A fitted model's guesses for possibly hypothetical materials (not first-principles results):

When amorphous Al59Ta41 oxide is calculated with ML-r2SCAN+rVV10 (remark: a learned potential made the glass), the modulus of elasticity is 120 GPa. When amorphous As5Sb59Te36 is calculated with ML-r2SCAN+rVV10 (remark: a learned potential made the glass), the modulus of elasticity is 25.6 GPa. When amorphous W53Al29Y18 oxynitride with 26% N is calculated with ML-r2SCAN+rVV10 (remark: a learned potential made the glass), the modulus of elasticity is 95 GPa. When amorphous Zn49Se35Ga16 oxide is calculated with ML-r2SCAN+rVV10 (remark: a learned potential made the glass), the modulus of elasticity is 64 GPa.